| Crystal | Symmetry | Method | Remark | Result |
|---|---|---|---|---|
| GaAu$_2$Cu$_6$ | C2/m, no. 12 | ML-r2SCAN | - | plasma frequency 7.2 eV |
| Ca in Ni at 500 K | - | ML-r2SCAN | - | free energy of segregation to grain boundaries -1.6 eV |
| PPdPb$_2$Cl$_{11}$ | C2/c, no. 15 | ML-r2SCAN+rVV10 | - | mean electron effective mass 5 electron masses |
| amorphous Ti$_{0.73}$Ta$_{0.2}$La$_{0.04}$Ba$_{0.03}$O$_{2.05}$ | - | ML-r2SCAN+rVV10 | a learned potential made the glass | Young's modulus 110 GPa |